Ca8GaNi14Sb9 (0001) surface (space group P31m)
functional: ML-RPBE
sulfur adsorption energy calculated with the RPBE functional: -2.00 eV

WLa (001) surface (space group Pmma)
functional: ML-r2SCAN
hydrogen adsorption energy calculated with the r²SCAN functional: -0.77 eV

V6Cr2WC5 (10-10) surface (space group P6_3/mmc)
functional: ML-r2SCAN
hydrogen adsorption energy calculated with the r²SCAN functional: -0.88 eV

Nb2As (10-2) surface (space group P2_1/m)
functional: ML-r2SCAN
*OH adsorption energy ΔE from r2SCAN: -1.92 eV

Al2PtSi4 (space group P-3m1), (0001) surface
functional: an ML model of the study of adsorption in HSE06 (starting from r²SCAN's structures)
E_ads of CH3 (HSE06): 0.08 eV

GdTaInFe3Ir (111) surface (space group P4mm)
functional: ML-r2SCAN
hydrogen adsorption energy calculated with the r²SCAN functional: -0.92 eV

Mg2Ge (space group Ibam), (110) surface
functional: an ML model of the study of adsorption in HSE06 (starting from r²SCAN's structures)
Cl adsorption energy (HSE06): -1.71 eV

Ba2GaVN4 (130) surface (space group Cmc2_1)
functional: an ML model of the study of adsorption in HSE06 (starting from r²SCAN+rVV10's structures)
E_ads of CO (HSE06): -1.22 eV

Ce6GaNi9Sn2 (110) surface (space group I4mm)
functional: ML-RPBE
nitrogen adsorption energy calculated with the RPBE functional: -1.46 eV

Bi2CrS4 (20-1) surface (space group C2/m)
functional: ML-BEEF-vdW, on RPBE's structures
energy of adsorption Ead of hydrogen at the BEEF-vdW level: 0.53 eV

Nb15WN16 (131) surface (space group Cmmm)
functional: an ML model of the study of adsorption in HSE06 (starting from r²SCAN's structures)
H adsorption energy (HSE06): -0.90 eV

CdO (11-20) surface (space group P6_3mc)
functional: ML-r2SCAN
*H2O adsorption energy ΔE from r2SCAN: -0.91 eV

SmPt3Ge (space group P4/nmm), (201) surface
functional: ML-RPBE
ΔE_ads(CO) at the RPBE level: -1.14 eV

LuAl3SiS4 (space group P3m1), (11-20) surface
functional: an ML model of the study of adsorption in HSE06+D4 (starting from r²SCAN's structures)
adsorption energy E_ads of NH3 calculated using HSE06 with the D4 dispersion correction: -1.60 eV

BaIr5Si3 (001) surface (space group Cmcm)
functional: an ML model of the study of adsorption in HSE06 (starting from r²SCAN's structures)
O adsorption energy (HSE06): -0.27 eV

ZrTi2N4 (space group Cmcm), (023) surface
functional: ML-r2SCAN
sulfur adsorption energy calculated with the r²SCAN functional: -1.16 eV

Ra3Mo2O9 (space group P1), (001) surface
functional: ML-RPBE
hydrogen adsorption energy calculated with the RPBE functional: 0.04 eV

MnCuAuGa (311) surface (space group F-43m)
functional: an ML model of the study of adsorption in HSE06 (starting from r²SCAN's structures)
Cl adsorption energy (HSE06): -1.33 eV

Pd3Sb2 (31-42) surface (space group R32)
functional: an ML model of the study of adsorption in HSE06 (starting from r²SCAN's structures)
O adsorption energy (HSE06): 1.73 eV

Zn8TeS3 (01-12) surface (space group R3)
functional: ML-r2SCAN
*NH3 adsorption energy ΔE from r2SCAN: -0.85 eV

Al2ZnGa (112) surface (space group I4/mmm)
functional: ML-RPBE
hydrogen adsorption energy calculated with the RPBE functional: 0.18 eV

Cr2MoO6 (001) surface (space group P4_2/mnm)
functional: an ML model of the study of adsorption in HSE06 (starting from r²SCAN's structures)
E_ads of CO (HSE06): -0.99 eV

Ni2Ru4Pt3 (space group C2/m), (101) surface
functional: ML-RPBE
hydrogen adsorption energy calculated with the RPBE functional: -0.47 eV

HoIn (010) surface (space group Cmcm)
functional: ML-RPBE
nitrogen adsorption energy calculated with the RPBE functional: -0.97 eV

Ti2Ga3Al3 (100) surface (space group Pmmm)
functional: ML-RPBE
carbon adsorption energy calculated with the RPBE functional: 2.31 eV

Ba5Sr2Ca2 (01-15) surface (space group P-3m1)
functional: ML-RPBE
hydrogen adsorption energy calculated with the RPBE functional: -0.58 eV

Y3Mn2Si (010) surface (space group Cmcm)
functional: ML-RPBE
nitrogen adsorption energy calculated with the RPBE functional: -1.92 eV

InSi2Ba4Te8 (space group P-1), (111) surface
functional: ML-RPBE
oxygen adsorption energy calculated with the RPBE functional: 0.03 eV

Ti4Pd4Au (space group I4/mmm), (001) surface
functional: an ML model of the study of adsorption in HSE06 (starting from r²SCAN's structures)
O adsorption energy (HSE06): -1.51 eV

Mo3GaP5 (102) surface (space group Pnma)
functional: ML-RPBE
oxygen adsorption energy calculated with the RPBE functional: -0.51 eV

MgInSb2Pd4 (110) surface (space group Fm-3m)
functional: ML-RPBE
carbon adsorption energy calculated with the RPBE functional: 3.95 eV

Nd3Cr2Mo2W2N10 (110) surface (space group I4/mmm)
functional: ML-RPBE
hydrogen adsorption energy calculated with the RPBE functional: -0.70 eV